Estimated by a model fitted to DFT

Task: estimate the ML-estimated r²SCAN+rVV10 result for ScSb(100) on MnPt(110).
Answer: ideal work of separation 2.3 J m⁻²

Q: What does ML-estimated r²SCAN+rVV10 give for Pm-3m NiAl(110) on Pm-3m TiRe(100)?
A: The ideal work of separation is 4.2 J m⁻².

Task: estimate the ML-estimated r²SCAN+rVV10 result for SrSnO3(001) on CoAl2O4(110).
Answer: ideal work of separation 3.1 J m⁻²

Q: What does ML-estimated r²SCAN+rVV10 give for NaMgAs(001) on SrAl4O7(001)?
A: The ideal work of separation is 0.6 J m⁻².

Task: estimate the ML-estimated r²SCAN+rVV10 result for P63/mmc Ti2AlC(0001) on P6/mmm YGa2(10-11).
Answer: ideal work of separation 3.3 J m⁻²

Task: estimate the ML-estimated r²SCAN+rVV10 result for I41md TaAs(101) on P63/mmc Ti(10-11).
Answer: ideal work of separation 4.3 J m⁻²

Task: estimate the ML-estimated r²SCAN+rVV10 result for ScB2(10-11) on cubic ZrO2(111) (remark: this method failed a lab check: work of separation).
Answer: ideal work of separation 1.6 J m⁻²

Task: estimate the ML-estimated r²SCAN+rVV10 result for Ir3Ge7(100) on YNiSb(100) (remark: this method failed a lab check: work of separation).
Answer: ideal work of separation 2.2 J m⁻²

Q: What does ML-estimated r²SCAN+rVV10 give for TiN(100) on TiO(20-1)?
A: The ideal work of separation is 3.4 J m⁻².

Q: What does ML-estimated r²SCAN+rVV10 give for I4/mcm Ta5Si3(101) on Pnna BiTaO4(010) (remark: this method failed a lab check: work of separation)?
A: The ideal work of separation is 2.7 J m⁻².

Q: What does ML-estimated r²SCAN+rVV10 give for Nb4N5(100) on PtSi(011)?
A: The ideal work of separation is 1.9 J m⁻².

Q: What does ML-estimated r²SCAN+rVV10 give for I4/m Zr5Te4(100) on Fm-3m Al(110)?
A: The ideal work of separation is 0.7 J m⁻².

Task: estimate the ML-estimated r²SCAN+rVV10 result for Sr(10-11) on AlF3(11-20) (remark: this method failed a lab check: work of separation).
Answer: ideal work of separation 0.9 J m⁻²

Q: What does ML-estimated r²SCAN+rVV10 give for Nb(110) on HfTe5(010)?
A: The ideal work of separation is 1.7 J m⁻².

Task: estimate the ML-estimated r²SCAN+rVV10 result for ZnSe2(110) on LiO(10-12).
Answer: ideal work of separation 0.5 J m⁻²

Task: estimate the ML-estimated r²SCAN+rVV10 result for ScNiSb(110) on RbNdSe2(10-14).
Answer: ideal work of separation 0.8 J m⁻²

Q: What does ML-estimated r²SCAN+rVV10 give for bcc W(111) on BaMoO4(001) (remark: this method failed a lab check: work of separation)?
A: The ideal work of separation is 2 J m⁻².

Q: What does ML-estimated r²SCAN+rVV10 give for Au(110) on PtGe2(101)?
A: The ideal work of separation is 2 J m⁻².

Q: What does ML-estimated r²SCAN+rVV10 give for SrPd2(110) on Nb2GaC(10-10)?
A: The ideal work of separation is 2.3 J m⁻².

Q: What does ML-estimated r²SCAN+rVV10 give for Na(110) on Zr2Ni(110)?
A: The ideal work of separation is 1.2 J m⁻².

Task: estimate the ML-estimated r²SCAN+rVV10 result for P63/mcm Nb5N6(10-10) on R-3m LiPb(11-20).
Answer: ideal work of separation 2.2 J m⁻²

Task: estimate the ML-estimated r²SCAN+rVV10 result for P6/mmm SrAg5(10-10) on Cmcm ScGe(111).
Answer: ideal work of separation 1.5 J m⁻²

Task: estimate the ML-estimated r²SCAN+rVV10 result for VB2(10-11) on Ag2F(10-10).
Answer: ideal work of separation 1.8 J m⁻²

Q: What does ML-estimated r²SCAN+rVV10 give for Bi2Se3(0001) on BaCu2Se2(101)?
A: The ideal work of separation is 0.4 J m⁻².